Learned estimates of DFT results for possibly hypothetical materials (not calculations):

Ru-Cu-Ga compound RuCu₂Ga₇ in P4/mnc by ML-r2SCAN meta-GGA -> bare plasma frequency ωpl 3.49 eV
Pd-Pt-Zn compound PdPtZn₄ in C2/m by ML-r2SCAN meta-GGA -> bare plasma frequency ωpl 7.40 eV
Y-Ti-Bi-Rh compound Y₂Ti₁₄Bi₄₃Rh₈ in P4̄2m by ML-r2SCAN+rVV10 -> bare plasma frequency ωpl 2.08 eV
Sn-Rh-Zn-In compound SnRh₃ZnIn in P6̄m2 by ML-r2SCAN meta-GGA -> bare plasma frequency ωpl 5.23 eV
Sn4VMn5 in R3m by ML-r2SCAN meta-GGA -> bare plasma frequency ωpl 3.13 eV
Y₃GeSi in Cmmm by ML-r2SCAN+rVV10, from the Fermi surface -> average unscreened plasma frequency 2.15 eV
Ti₅SiSb₃ in Cmcm by ML-r2SCAN+rVV10, from the Fermi surface -> average unscreened plasma frequency 2.08 eV
scandium neptunium oxide Sc₆Np₅O in C2/m by ML-r2SCAN meta-GGA -> bare plasma frequency ωpl 1.52 eV
Y8CoPt6Au in C2/m by ML-r2SCAN meta-GGA -> bare plasma frequency ωpl 3.41 eV
Co-Zn-Al compound Co₃ZnAl₄ in P4/mmm by ML-r2SCAN meta-GGA -> bare plasma frequency ωpl 3.92 eV
Sc-Pd-Zn compound Sc₂Pd₂Zn in Immm by ML-r2SCAN meta-GGA -> bare plasma frequency ωpl 4.29 eV
Ga-Ti-Nb compound Ga₄Ti₃Nb in Pmm2 by ML-r2SCAN meta-GGA -> bare plasma frequency ωpl 3.00 eV
Ca-Pd-Ni compound CaPd₆Ni₆ in Immm by ML-r2SCAN meta-GGA -> bare plasma frequency ωpl 4.04 eV
Sc-Ni-Rh-In compound Sc₄Ni₂RhIn in P3̄m1 by ML-r2SCAN meta-GGA -> bare plasma frequency ωpl 3.73 eV
Mg-Ti-Rh compound Mg₃TiRh₂ in Cmme by ML-r2SCAN meta-GGA -> bare plasma frequency ωpl 2.92 eV
Li2Rh2C in P4/mmm by ML-r2SCAN meta-GGA -> bare plasma frequency ωpl 5.02 eV
Ba-In-Ga-Sn compound Ba₂In₃Ga₄Sn in P4̄m2 by ML-r2SCAN meta-GGA -> bare plasma frequency ωpl 4.28 eV
CoPt2Zn in Cmmm by ML-r2SCAN meta-GGA -> bare plasma frequency ωpl 6.38 eV
Ca-La-Au compound CaLa₃Au₄ in I4/mmm by ML-r2SCAN meta-GGA -> bare plasma frequency ωpl 4.59 eV
Hf-Pd-V compound HfPd₄V in Cmmm by ML-r2SCAN meta-GGA -> bare plasma frequency ωpl 3.18 eV
Y5Ag2Ga2 in Cmce by ML-r2SCAN meta-GGA -> bare plasma frequency ωpl 2.01 eV
ScIn₁₇Ni₃Ag₃Au₇ in Imm2 by ML-r2SCAN meta-GGA -> bare plasma frequency ωpl 4.59 eV
Sc-Mg-Pt compound Sc₃MgPt₂ in Pmc2₁ by ML-r2SCAN meta-GGA -> bare plasma frequency ωpl 2.36 eV
strontium gallium germanide Sr₄GaGe in C2/c by ML-r2SCAN meta-GGA -> bare plasma frequency ωpl 1.85 eV